Estimates for ideal, clean interfaces

Formula, Functional, Remark, Result
Fd-3m LaMg2(111) on P6/mmm FeSn(10-10), ML-predicted r2SCAN+rVV10, -, work of separation per unit area 2.25 J/m2
ScPtSb(110)/CaWO4(101) junction, ML-predicted r2SCAN+rVV10, -, work of separation per unit area 0.92 J/m2
Im-3m W(110) on Fm-3m Ag(111), ML-predicted r2SCAN+rVV10, -, work of separation per unit area 3.34 J/m2
MgPSe3(0001)/HfS2(0001) junction, ML-predicted r2SCAN+rVV10, -, work of separation per unit area 0.28 J/m2
Pm-3m CoGa(110) on I4/mmm La2BiO2(101), ML-predicted r2SCAN+rVV10, -, work of separation per unit area 1.54 J/m2
MgF2(101) (rutile structure)/Pb(001) interface, ML-predicted r2SCAN+rVV10, this method failed a lab check: a work of adhesion's change between two substrates, interface separation energy 0.29 J/m2
Nb2O5(100) (B-type pentoxide structure)/Ce(111) interface, ML-predicted r2SCAN+rVV10, this method failed a lab check: a work of adhesion's change between two substrates, interface separation energy 2.74 J/m2
I4/mmm Sr2ZnN2(110) on P63/mmc MnTe(10-10), ML-predicted r2SCAN+rVV10, -, work of separation per unit area 0.55 J/m2
Fm-3m BaF2(110) on R-3c LaAlO3(11-20), ML-predicted r2SCAN+rVV10, -, work of separation per unit area 0.92 J/m2
Cu3Au(110)/AgInTe2(110) junction, ML-predicted r2SCAN+rVV10, this method failed a lab check: work of separation, work of separation per unit area 1.49 J/m2
WSi2(110)/PbSe(111) junction, ML-predicted r2SCAN+rVV10, this method failed a lab check: work of separation, work of separation per unit area 1.02 J/m2
I4/mmm TiAl3(112) on Pna21 LiB3O5(100), ML-predicted r2SCAN+rVV10, this method failed a lab check: work of separation, work of separation per unit area 0.8 J/m2
Cr2AlC(10-10)/hexagonal Co(0001) junction, ML-predicted r2SCAN+rVV10, -, work of separation per unit area 2.72 J/m2
Pr2O2Te(103)/RbNdS2(10-14) junction, ML-predicted r2SCAN+rVV10, -, work of separation per unit area 0.92 J/m2
PtGe2(010)/Ca(110) junction, ML-predicted r2SCAN+rVV10, -, work of separation per unit area 2.63 J/m2
TiSi(110) (FeB structure)/Rh(001) interface, ML-predicted r2SCAN+rVV10, "this method has passed no lab check, and failed one on pairs that react", interface separation energy 4.77 J/m2
ZrO2(210) (polar orthorhombic hafnia structure)/Y(0001) interface, ML-predicted r2SCAN+rVV10, this method failed a lab check: a work of adhesion's change between two substrates, interface separation energy 2.29 J/m2
Rb2Se(111)/Rb2HgO2(001) junction, ML-predicted r2SCAN+rVV10, -, work of separation per unit area 0.25 J/m2
R-3m B6As(10-11) on R-3 Ba2BiSbO6(11-20), ML-predicted r2SCAN+rVV10, -, work of separation per unit area 2.59 J/m2
Co2Si(001)/HfIr3(111) junction, ML-predicted r2SCAN+rVV10, -, work of separation per unit area 4.73 J/m2
Mo3Si(111)/Mo3Ge(111) junction, ML-predicted r2SCAN+rVV10, -, work of separation per unit area 5.54 J/m2
β-W(100)/Cs2ZrCl6(100) junction, ML-predicted r2SCAN+rVV10, this method failed a lab check: work of separation, work of separation per unit area 0.44 J/m2
Ag(100)/RuO2(100) junction, ML-predicted r2SCAN+rVV10, -, work of separation per unit area 1.29 J/m2
Ni3S2(10-11)/Cs2Se3(010) junction, ML-predicted r2SCAN+rVV10, this method failed a lab check: work of separation, work of separation per unit area 0.64 J/m2